{"compound": "Li₃InGa₉N₁₁", "space_group": "P2/m, No. 10", "method": "ML-DD-r²SCANH", "estimated bandgap energy [eV]": 2.99}
{"compound": "Li₂Zr₃Mn₃Ge₂Te₂O₂₀", "space_group": "R3̄m, No. 166", "method": "ML-HSE06", "estimated bandgap energy [eV]": 2.76}
{"compound": "In₈Hg₂AsP₇S₂", "space_group": "I4̄, No. 82", "method": "ML-HSE06", "estimated bandgap energy [eV]": 0.94}
{"compound": "NaPuF₄", "space_group": "P4/mmm, No. 123", "method": "ML-GW (G₀W₀@r²SCAN)", "estimated bandgap energy [eV]": 4.24}
{"compound": "Cs2Ni3F8", "space_group": "C2/m", "method": "ML-HSE06", "estimated bandgap energy [eV]": 5.84}
{"compound": "CH₃Ge₂OK", "space_group": "Pbca, No. 61", "method": "ML-HSE06", "estimated bandgap energy [eV]": 4.17}
{"compound": "NbOF3", "space_group": "Pc", "method": "ML-HSE06", "estimated bandgap energy [eV]": 5.28}
{"compound": "ordered Ag₂Mg₀.₈₇₅Cd₀.₁₂₅ZrO₄", "space_group": "I4̄, No. 82", "method": "ML-HSE06", "estimated bandgap energy [eV]": 2.28}
{"compound": "Ba₂InAlSe₅", "space_group": "Cmc2₁, No. 36", "method": "ML-G0W0 with spin-orbit coupling", "estimated bandgap energy [eV]": 2.51}
{"compound": "AlNb₂Te₄", "space_group": "C2/m, No. 12", "method": "ML-HSE06", "estimated bandgap energy [eV]": 0.00}
{"compound": "CaAg₃Ni₄O₁₂", "space_group": "Im3̄, No. 204", "method": "ML-HSE06", "estimated bandgap energy [eV]": 0.00}
{"compound": "LaF₃", "space_group": "P6₃/mmc, No. 194", "method": "ML-GW (G₀W₀@r²SCAN)", "estimated bandgap energy [eV]": 11.11}
{"compound": "MgBeHg14Te16", "space_group": "F-43m", "method": "ML-DD-RSH-CAM with spin-orbit coupling", "estimated bandgap energy [eV]": 0.35}
{"compound": "LaCuTe₂", "space_group": "I4̄2d, No. 122", "method": "ML-evGW0", "estimated bandgap energy [eV]": 1.24}
{"compound": "Cu4SeS3", "space_group": "P3m1", "method": "ML-HSE06", "estimated bandgap energy [eV]": 0.00}
{"compound": "BaPbCr₂O₅", "space_group": "Pca2₁, No. 29", "method": "ML-HSE06", "estimated bandgap energy [eV]": 3.06}
{"compound": "KTl3Mo2O8", "space_group": "P-3m1", "method": "ML-HSE06", "estimated bandgap energy [eV]": 4.45}
{"compound": "Cs₈ZrAs₂Se₃", "space_group": "P2/m, No. 10", "method": "ML-HSE06", "estimated bandgap energy [eV]": 1.56}
{"compound": "W3Se2S4", "space_group": "Cm", "method": "ML-GW (G₀W₀@HSE06)", "estimated bandgap energy [eV]": 1.65}
{"compound": "SbB₂O₄F", "space_group": "Pbca, No. 61", "method": "ML-HSE06", "estimated bandgap energy [eV]": 5.66}
{"compound": "Ta₆Tc₂Bi₃O₂₂F₉", "space_group": "R32, No. 155", "method": "ML-DD-r²SCANH with spin-orbit coupling", "estimated bandgap energy [eV]": 3.99}
{"compound": "FeRh₂Ge₈", "space_group": "C2/m, No. 12", "method": "ML-HSE06", "estimated bandgap energy [eV]": 0.00}
{"compound": "K₂SO₃", "space_group": "P3m1, No. 156", "method": "ML-HSE06", "estimated bandgap energy [eV]": 6.07}
{"compound": "Cs4PbU3O12", "space_group": "Im-3m", "method": "ML-HSE06", "estimated bandgap energy [eV]": 3.42}
{"compound": "Ba₃RaMg₈Te₁₂", "space_group": "P2₁2₁2, No. 18", "method": "ML-HSE06", "estimated bandgap energy [eV]": 2.30}
{"compound": "NiPoSe₂", "space_group": "P1̄, No. 2", "method": "ML-HSE06", "estimated bandgap energy [eV]": 0.00}
{"compound": "CaHfTi₂O₇", "space_group": "P1̄, No. 2", "method": "ML-HSE06", "estimated bandgap energy [eV]": 4.65}
{"compound": "Ag₂CuPt₂O₆", "space_group": "C2/m, No. 12", "method": "ML-HSE06", "estimated bandgap energy [eV]": 2.52}
{"compound": "NaNd₂IrO₆", "space_group": "P2₁/c, No. 14", "method": "ML-HSE06", "remark": "4f levels left out", "estimated bandgap energy [eV]": 1.57}
{"compound": "benitoite-type KMgP₃O₉", "method": "ML-GW (G₀W₀@r²SCAN)", "estimated bandgap energy [eV]": 9.01}
{"compound": "Li₂Mg₃Si₂", "space_group": "R3m, No. 160", "method": "ML-HSE06", "estimated bandgap energy [eV]": 0.34}
{"compound": "Cs4Mg3CdF12", "space_group": "R-3m", "method": "ML-HSE06", "estimated bandgap energy [eV]": 7.73}